Output of a DFT surrogate for known or invented materials (not calculations).

Task: estimate the ML-DFT (r2SCAN) result for amorphous Sb35Se24Te41 (remark: a learned potential made the glass).
Answer: low-frequency dielectric constant 40.7

Q: What does ML-DFT (r2SCAN) give for amorphous Si83Ti17 oxynitride with 42% N (remark: a learned potential made the glass)?
A: The low-frequency dielectric constant is 7.9.

Task: estimate the ML-DFT (r2SCAN) result for a-Ge0.24Se0.69S0.07 (remark: a learned potential made the glass).
Answer: low-frequency dielectric constant 7.40

Task: estimate the ML-DFT (r2SCAN) result for a-Si0.16Sb0.2Se0.57S0.07 (remark: a learned potential made the glass).
Answer: low-frequency dielectric constant 12.4

Task: estimate the ML-DFT (r2SCAN) result for a-Si0.12Te0.76S0.12 (remark: a learned potential made the glass).
Answer: low-frequency dielectric constant 25.2

Task: estimate the ML-DFT (r2SCAN) result for a-Ga0.17Ag0.08Se0.49S0.26 (remark: a learned potential made the glass).
Answer: low-frequency dielectric constant 13.6

Q: What does ML-DFT (r2SCAN) give for amorphous Hf71Zr29 oxynitride with 73% N (remark: a learned potential made the glass)?
A: The low-frequency dielectric constant is 27.7.

Q: What does ML-DFT (r2SCAN) give for a-Nb0.37Hf0.31Ta0.27Al0.05O2.295 (remark: a learned potential made the glass)?
A: The low-frequency dielectric constant is 18.5.

Q: What does ML-DFT (r2SCAN) give for a-HfLaSrOxNy (Hf:La:Sr = 63:28:9, O:N = 70:30) (remark: a learned potential made the glass)?
A: The low-frequency dielectric constant is 22.0.

Q: What does ML-DFT (r2SCAN) give for amorphous Ta57Bi21Nb11Al11 oxide (remark: a learned potential made the glass)?
A: The low-frequency dielectric constant is 19.6.

Task: estimate the ML-DFT (r2SCAN) result for amorphous In40Sn30Si30 oxide (remark: a learned potential made the glass).
Answer: low-frequency dielectric constant 11.6

Q: What does ML-DFT (r2SCAN) give for a-Ge0.11Te0.29Se0.6 (remark: a learned potential made the glass)?
A: The low-frequency dielectric constant is 15.5.